Task: estimate the ML model of the study of adsorption in HSE06+D4 (starting from r2SCAN's structures) result for the (0001) NaZr2TaC2S2 surface in #166.
Answer: HSE06+D4 adsorption energy of hydrogen 0.4 eV

Q: What does ML-RPBE give for the (001) Cu5Si2 surface in #112?
A: The RPBE ΔE_ads(*N) is 0.5 eV.

Q: What does an ML model of the study of adsorption in HSE06 (starting from r2SCAN's structures) give for the (010) In2Ge5Te3Se2S surface in #12?
A: The ΔE_ads(NH3) at the HSE06 level is -0.8 eV.

Q: What does ML-RPBE give for the (110) Fe11In5 surface in #221?
A: The energy of adsorption of OH (GGA-RPBE) is -0.5 eV.

Task: estimate the ML-r2SCAN result for the (010) Pt5AuAl2 surface in #67.
Answer: energy of hydrogen adsorption with the regularized-restored SCAN (r²SCAN) functional -0.3 eV

Task: estimate the ML-RPBE result for the (121) RuRh4 surface in #87.
Answer: RPBE ΔE_ads(*N) -0.4 eV

Task: estimate the ML-RPBE result for the (010) Sc7In3 surface in #65.
Answer: RPBE ΔE_ads(*H) -0.7 eV

Task: estimate the ML-RPBE result for the (001) Eu2CoIn4Si2 surface in #139.
Answer: RPBE ΔE_ads(*H) 0.2 eV

Q: What does ML-RPBE give for the (0001) CaYCu2Si2 surface in #164?
A: The energy of adsorption of CH3 (GGA-RPBE) is 0.2 eV.

Q: What does an ML model of the study of adsorption in HSE06+D4 (starting from r2SCAN+rVV10's structures) give for the (100) Ti4VB2S2 surface in #230?
A: The E_ads of CO (HSE06+D4) is -3.3 eV.

Task: estimate the ML-r2SCAN result for the (10-1) Mg2In4Ga5TeRh5 surface in #12.
Answer: energy of nitrogen adsorption with the regularized-restored SCAN (r²SCAN) functional 0.3 eV

Q: What does an ML model of the study of adsorption in HSE06+D4 (starting from r2SCAN+rVV10's structures) give for the (110) UNiAs2 surface in #129?
A: The HSE06+D4 adsorption energy of sulfur is -2.0 eV.

Q: What does an ML model of the study of adsorption in HSE06+D4 (starting from r2SCAN's structures) give for the (0001) surface of Na3MgP in P-3m1?
A: The HSE06+D4 adsorption energy of hydrogen is -0.1 eV.

Task: estimate the ML model of the study of adsorption in HSE06 (starting from r2SCAN's structures) result for the (100) CaCdSnS4 surface in #43.
Answer: HSE06 adsorption energy of H 0.5 eV

Q: What does ML-r2SCAN give for the (001) surface of Fe3Pd13 in Amm2?
A: The energy of fluorine adsorption with the regularized-restored SCAN (r²SCAN) functional is 0.0 eV.

Task: estimate the ML-r2SCAN result for the (110) Ti2P surface in #136.
Answer: energy of hydrogen adsorption with the regularized-restored SCAN (r²SCAN) functional -1.4 eV

Task: estimate the ML model of the study of adsorption in HSE06+D4 (starting from r2SCAN's structures) result for the (221) Hf3Ge surface in #223.
Answer: HSE06+D4 adsorption energy of hydrogen -1.3 eV

Task: estimate the ML-RPBE result for the (211) Be8Si3 surface in #72.
Answer: RPBE ΔE_ads(*H) -0.3 eV

Q: What does ML-RPBE give for the (110) Mn7O12 surface in #204?
A: The energy of adsorption of OH (GGA-RPBE) is 0.9 eV.

Q: What does ML-RPBE give for the (120) CdCrO3 surface in #62?
A: The RPBE ΔE_ads(*C) is 3.4 eV.

Q: What does ML-RPBE give for the (0001) Cs2NiZn surface in #160?
A: The RPBE ΔE_ads(*C) is 3.9 eV.

Q: What does an ML model of the study of adsorption in HSE06+D4 (starting from r2SCAN's structures) give for the (21-1) BaYCuO3 surface in #11?
A: The HSE06+D4 adsorption energy of hydrogen is 0.2 eV.

Task: estimate the ML-r2SCAN result for the (110) RbSiSe2 surface in #15.
Answer: adsorption energy of OOH calculated with the r²SCAN functional 3.9 eV

Q: What does ML-r2SCAN give for the (012) Ir3CuGe4 surface in #11?
A: The energy of hydrogen adsorption with the regularized-restored SCAN (r²SCAN) functional is -0.6 eV.